Machine-learning estimates, not calculations

R-3m Bi(0001) on P-31c Ti3O(10-10)
functional: ML-r2SCAN+rVV10
work of separation per unit area: 2.05 J/m²

Fm-3m ZrO2(111) on Fm-3m CaSe(100)
functional: ML-r2SCAN+rVV10
work of separation per unit area: 0.61 J/m²

M'-GdTaO4 (001)/HfO2 (010) (Pbca) stack
functional: ML-r2SCAN+rVV10
work of separation per unit area: 3.05 J/m²

B2 HoRh (110)/bcc V (110) stack
functional: ML-r2SCAN+rVV10
work of separation per unit area: 3.76 J/m²

CsCl-type NdHg (100)/rutile IrO2 (101) stack
functional: ML-r2SCAN+rVV10
work of separation per unit area: 4.73 J/m²

CsCl-type NdHg (111)/L21 Co2FeSi (111) stack
functional: ML-r2SCAN+rVV10
work of separation per unit area: 2.98 J/m²

C15 MgCu2 (100)/cubic NiMnSb (111) stack
functional: ML-r2SCAN+rVV10
work of separation per unit area: 2.79 J/m²

P4/nmm SnO(001) on Pnma BaCO3(101)
functional: ML-r2SCAN+rVV10
work of separation per unit area: 0.25 J/m²

Al3Sc(111) on Ti-ended Ti3AlC2(0001) (312 MAX structure)
functional: ML-r2SCAN+rVV10
remark: this method has passed no lab check, and failed one on pairs that react
interface separation energy: 3.59 J/m²

Pm-3m HoHg(100) on Fd-3m Bi2Ru2O7(111)
functional: ML-r2SCAN+rVV10
work of separation per unit area: 4.99 J/m²

hexagonal Nb2AlC (0001)/hexagonal PdTe (0001) stack
functional: ML-r2SCAN+rVV10
work of separation per unit area: 3.5 J/m²

cubic YP (100)/cubic Cu3TaS4 (100) stack
functional: ML-r2SCAN+rVV10
remark: this method failed a lab check: work of separation
work of separation per unit area: 1.14 J/m²

B2 TbMg (100)/orthorhombic CaH2 (011) stack
functional: ML-r2SCAN+rVV10
remark: this method failed a lab check: work of separation
work of separation per unit area: 1.62 J/m²

orthorhombic Nb2C (201)/cubic PbSe (100) stack
functional: ML-r2SCAN+rVV10
remark: this method failed a lab check: work of separation
work of separation per unit area: 2.34 J/m²

orthorhombic MgGeN2 (100)/α-CdP2 (010) stack
functional: ML-r2SCAN+rVV10
work of separation per unit area: 0.92 J/m²

trigonal Si3N4 (10-10)/perovskite YScO3 (001) stack
functional: ML-r2SCAN+rVV10
work of separation per unit area: 3.52 J/m²

Fd-3m LaRu2(100) on Pm-3m TbZn(100)
functional: ML-r2SCAN+rVV10
work of separation per unit area: 3.56 J/m²

cubic RbBr (100)/PbFCl-type BaHCl (001) stack
functional: ML-r2SCAN+rVV10
work of separation per unit area: 0.17 J/m²

hexagonal Ho (10-10)/trigonal BaMg2As2 (0001) stack
functional: ML-r2SCAN+rVV10
remark: this method failed a lab check: work of separation
work of separation per unit area: 1.5 J/m²

tetragonal SrS2 (112)/tetragonal ThOSe (001) stack
functional: ML-r2SCAN+rVV10
work of separation per unit area: 0.44 J/m²

Pm-3m NbO(100) on Fm-3m ThSe(100)
functional: ML-r2SCAN+rVV10
work of separation per unit area: 2.12 J/m²

hexagonal MoN (10-10)/cubic SrTl (110) stack
functional: ML-r2SCAN+rVV10
work of separation per unit area: 1.96 J/m²

B1 KI (110)/ferroelectric orthorhombic HfO2 (100) stack
functional: ML-r2SCAN+rVV10
work of separation per unit area: 0.42 J/m²

P-62m Pt2Ge(10-10) on I4/mmm NbGa3(101)
functional: ML-r2SCAN+rVV10
work of separation per unit area: 3.4 J/m²

α-Pt2Si (112)/cubic Li2Te (110) stack
functional: ML-r2SCAN+rVV10
remark: this method failed a lab check: work of separation
work of separation per unit area: 1.1 J/m²

hexagonal ScB2 (11-20)/orthorhombic Pd3Te2 (010) stack
functional: ML-r2SCAN+rVV10
work of separation per unit area: 2.72 J/m²

P63/mmc V2AlC(0001) on P6/mmm VB2(10-12)
functional: ML-r2SCAN+rVV10
work of separation per unit area: 4.83 J/m²

rhombohedral RbDyS2 (11-20)/orthorhombic Li2PdO2 (001) stack
functional: ML-r2SCAN+rVV10
work of separation per unit area: 0.63 J/m²

Pnma BaCl2(001) on Pnma SrIn2O4(001)
functional: ML-r2SCAN+rVV10
work of separation per unit area: 0.73 J/m²

trigonal ZrTe2 (0001)/hexagonal K3Bi (0001) stack
functional: ML-r2SCAN+rVV10
remark: this method failed a lab check: work of separation
work of separation per unit area: 0.52 J/m²

hexagonal ScB2 (10-11)/rhombohedral AlF3 (01-12) stack
functional: ML-r2SCAN+rVV10
remark: this method failed a lab check: work of separation
work of separation per unit area: 0.7 J/m²

cubic CdS (110)/tetragonal Bi2OS2 (001) stack
functional: ML-r2SCAN+rVV10
work of separation per unit area: 0.48 J/m²